Estimates for ideal, clean interfaces

With surrogate r2SCAN+rVV10, we obtain for P-3m1 SiTe2(01-11) on P6/mmm TaB2(10-11) a W_sep of 1.2 J/m^2.

Calculations on P21/m Nb2Se3(10-1) on I4/mmm Sm2O2Te(103) with surrogate r2SCAN+rVV10 (remark: this method failed a lab check: work of separation) yield a W_sep of 0.66 J/m^2.

Calculations on orthorhombic Zr3AlN(001)/hexagonal AuSn(0001) with surrogate r2SCAN+rVV10 yield a W_sep of 2.96 J/m^2.

Calculations on hexagonal InGaO3(0001)/hexagonal silver cobalt oxide (0001) with surrogate r2SCAN+rVV10 yield a W_sep of 1.29 J/m^2.

With surrogate r2SCAN+rVV10, we obtain for orthorhombic SRO(100)/cubic tantalum carbide (100) a W_sep of 2.07 J/m^2.

With surrogate r2SCAN+rVV10, we obtain for I4/mmm In(110) on I41md NbAs(001) a W_sep of 3.06 J/m^2.

With surrogate r2SCAN+rVV10, we obtain for C2/c NdB3O6(10-1) on P4mm PbTiO3(100) a W_sep of 1.19 J/m^2.

With surrogate r2SCAN+rVV10, we obtain for orthorhombic BaAg2(112)/tetragonal Mo3B2(110) a W_sep of 2.7 J/m^2.

With surrogate r2SCAN+rVV10, we obtain for hexagonal cadmium sulfide (0001)B/orthorhombic Ag2BaSnSe4(010) a W_sep of 0.45 J/m^2.

Calculations on Pm-3m Sc3InN(110) on Pm-3n Nb3Ge(110) with surrogate r2SCAN+rVV10 yield a W_sep of 3.04 J/m^2.

With surrogate r2SCAN+rVV10, we obtain for bcc lithium(110)/cubic silicon(111) (remark: this method failed a lab check: work of separation) a W_sep of 2.47 J/m^2.

With surrogate r2SCAN+rVV10, we obtain for P21/c Pd7Se2(10-1) on Fd-3m La2Sn2O7(100) (remark: this method failed a lab check: work of separation) a W_sep of 1.44 J/m^2.

Calculations on L12 HfIr3(111)/fcc palladium(111) with surrogate r2SCAN+rVV10 yield a W_sep of 4.95 J/m^2.

Calculations on hexagonal pentatitanium trisilicide (10-10)/tetragonal barium molybdate (112) with surrogate r2SCAN+rVV10 (remark: this method failed a lab check: work of separation) yield a W_sep of 2.02 J/m^2.

With surrogate r2SCAN+rVV10, we obtain for cubic scandium dodecaboride (110)/rhombohedral BiAlO3(11-20) (remark: this method failed a lab check: work of separation) a W_sep of 2.78 J/m^2.

With surrogate r2SCAN+rVV10, we obtain for Ir(001) on SrO-ended SrTiO3(001) (cubic perovskite structure) (remark: this method failed a lab check: a work of adhesion's change between two substrates) a W_sep of 1.23 J/m^2.

With surrogate r2SCAN+rVV10, we obtain for hexagonal tungsten mononitride (10-12)/tetragonal Ti5Si4(100) a W_sep of 4.49 J/m^2.

With surrogate r2SCAN+rVV10, we obtain for Al3Sc(111) in contact with calcium oxide (110) (rock salt structure) (remark: this method failed a lab check: a work of adhesion's change between two substrates) a W_sep of 1.88 J/m^2.

Calculations on monoclinic titanium trisulfide (001)/zinc-blende aluminum antimonide (110) with surrogate r2SCAN+rVV10 yield a W_sep of 0.39 J/m^2.

With surrogate r2SCAN+rVV10, we obtain for L12 NbRh3(111)/antifluorite potassium sulfide (111) (remark: this method failed a lab check: work of separation) a W_sep of 0.93 J/m^2.

With surrogate r2SCAN+rVV10, we obtain for hexagonal Ru7B3(10-10)/L12 ScRh3(100) a W_sep of 4.46 J/m^2.

With surrogate r2SCAN+rVV10, we obtain for hexagonal scandium monotelluride (10-11)/hexagonal tungsten mononitride (10-10) a W_sep of 1.93 J/m^2.

Calculations on α-Pa(101)/monoclinic protactinium oxytribromide (10-1) with surrogate r2SCAN+rVV10 (remark: this method failed a lab check: work of separation) yield a W_sep of 0.91 J/m^2.

With surrogate r2SCAN+rVV10, we obtain for orthorhombic rhodium(III) sulfide (010)/rhombohedral strontium nitride bromide (10-14) a W_sep of 1.39 J/m^2.